Rough figures, taken from calculations and perturbed at random

Formula	Symmetry	System	Functional	Remark	Result
CuAu-I ordered InGaAs2	P-4m2	Sn on In's site next to a vacancy of In, an ordered alloy	approximate HSE	Sn_In–v_In can rearrange into a lower defect	acceptor level (0/-) above E_v 0.22 eV
hexagonal BN	-	boron-site aluminum complexed with boron-site silicon	approximate HSE	-	acceptor level (0/-) above E_v 3.51 eV
MgO	Fm-3m	Al on Mg's site next to B on Mg's site	approximate HSE	Al_Mg–B_Mg can rearrange into a lower defect	double donor level (2+/+) above E_v 5.71 eV
4H-SiC	-	carbon-site fluorine complexed with silicon-site vanadium	approximate HSE	-	transition level (2+/0) above E_v 1.42 eV
tetragonal rutile SnO2	-	tin-site gallium complexed with oxygen-site nitrogen	approximate HSE	Ga_Sn–N_O(+3) has rearranged away from the named sites	transition level (3+/-) above E_v 2.03 eV
alpha-Al2O3	R-3c	Ga on Al's site next to N on O's site	approximate HSE	-	double donor level (2+/+) above E_v 0.97 eV
cuprite Cu2O	-	oxygen-site chlorine complexed with oxygen-site chlorine	approximate HSE	-	donor level (+/0) above E_v 1.1 eV
diamond cubic Si	Fd-3m, No. 227	substitutional boron complexed with substitutional selenium	approximate HSE	at or just beyond a band edge in HSE06	acceptor level (0/-) above E_v 0.59 eV
C	Fd-3m, No. 227	substitutional beryllium complexed with interstitial carbon	approximate HSE	Be_C–C_i(0) has rearranged away from the named sites	transition level (0/2-) above E_v 4.71 eV
monoclinic ZrO2	-	zirconium-site magnesium complexed with zirconium-site titanium	approximate HSE	-	transition level (0/2-) above E_v 0.79 eV
low quartz (SiO2)	-	interstitial oxygen	approximate HSE	-	double acceptor level (-/2-) above E_v 4.3 eV
m-HfO2	-	hafnium-site yttrium complexed with hafnium-site yttrium	approximate HSE	the host may rearrange around Y_Hf–Y_Hf(+1)	donor level (+/0) above E_v 0.7 eV
monoclinic Ga2O3	-	gallium-site magnesium complexed with a gallium vacancy	approximate HSE	Mg_Ga–v_Ga(+2) can rearrange into a lower defect; the host may rearrange around Mg_Ga–v_Ga(+2); Mg_Ga–v_Ga(+1) can rearrange into a lower defect; the host may rearrange around Mg_Ga–v_Ga(+1); Mg_Ga–v_Ga can rearrange into a lower defect	double donor level (2+/+) above E_v 0.58 eV
hafnon (HfSiO4)	-	oxygen-site fluorine complexed with a silicon vacancy	approximate HSE	the host may rearrange around F_O–v_Si(0); F_O–v_Si can rearrange into a lower defect	transition level (0/3-) above E_v 3.11 eV